Neither calculated nor measured, every value below is a machine-learned model's estimate of what the named method would find. Some random noise has been added.

Entry for a N interstitial defect next to a S interstitial defect (Nᵢ–Sᵢ) in zinc-blende Si₀.₅Ge₀.₅ (an ordered alloy): ML-estimated HSE06 binding energy (positive if they attract) (between neutral defects) = 1.1 eV.
The predicted association energy for neutral defects (positive if bound) for an arsenic substitutional on zinc paired with a rhenium substitutional on zinc in B4 zinc monoxide, using ML-estimated HSE06, is 1.40 eV.
Q: What is the ML-estimated r²SCAN separation energy per unit area (after relaxation, impurity kept on the side that minimizes the energy) for the Y(0001)-on-anti-CdI2-structured Ta2C(01-11) interface carrying 1.17 ML of O (remark: not checked against measurements)? A: about 1.5 J/m2.
Question: For the Bi–Mo complex (Bi_O–Mo_i) in cubic indium sesquioxide, what is the binding energy (positive if they attract) (between neutral defects) in ML-estimated HSE06? Answer: 1.3 eV.
ML-estimated HSE06 puts the defect-pair binding energy (all species neutral, positive for attraction) for Sr occupying one Te site next to one Ru atom adsorbed on the sheet in MoTe2 monolayer at about 0.8 eV.
